Estimates for ideal, clean interfaces

ML-r²SCAN+rVV10 gives P6/mmm HfB2(10-11) on P63/mcm Ta5N6(0001) a work of separation of 3.15 J/m². ML-r²SCAN+rVV10 predicts that MgSb2O6(001) covered by Sn(100) (remark: this method failed a lab check: work of separation) has a work of separation of 1.75 J/m². ML-r²SCAN+rVV10 gives RuAl(110) covered by ZrW2(110) a work of separation of 4.76 J/m². ML-r²SCAN+rVV10 gives Ti4O5(101) covered by TaGe2(10-10) a work of separation of 3.12 J/m².